The numbers that follow are not calculations or measurements: all are machine-learned estimates of what the specified method would give. Some random noise has been added.

The ML-r2SCAN functional places the best-site segregation energy for substitutional S at the interface of Ge(001) with an overlayer of Hf2Cu (remark: an idealized interface) at about -2.89 eV.
The ML-r2SCAN prediction for the bulk-to-interface segregation energy of the As-on-Ge substitution at the plane of contact between Pd2Ge and Ge(111) (remark: an idealized interface) is -1.30 eV.
With ML-r2SCAN, the segregation energy (final minus initial energy as the dopant leaves the semiconductor interior for the best interface site) for Li at an interstitial site at the junction of V2C (relaxed from COD 1533881) and Si(001) (remark: an idealized interface) is -0.7 eV.
The ML-r2SCAN prediction for the best-site segregation energy of the HfRh/Si(001) heterointerface hosting the Mn_i defect (remark: an idealized interface) is -3.3 eV.
The entry for Te substituting for Si where TiN meets Si(001) (remark: an idealized interface) records the ML-r2SCAN minimum segregation energy (interface minus semiconductor interior, at the most favourable site) as about -2.57 eV.
The ML-r2SCAN prediction for the bulk-to-interface transfer energy (dopant energy at the best interface site minus that in the semiconductor) of one Pd atom in an interstitial position at the interface of SiGe(001) with an overlayer of alpha-FeSi2 (tetragonal) (remark: an idealized interface) is -1.58 eV.
With ML-r2SCAN, the minimum segregation energy (interface minus semiconductor interior, at the most favourable site) for the Zn interstitial at the buried interface of RhBi (relaxed from COD 9008914)-covered Si(001) (remark: an idealized interface) is -1.87 eV.
Method: ML-r2SCAN; property: segregation energy (energy change on moving the dopant from inside the semiconductor to its most stable interface site); structure: one Ru atom in an interstitial position at the Si(110) face beneath a layer of TiN (rock salt) (remark: an idealized interface); value: -2.95 eV.
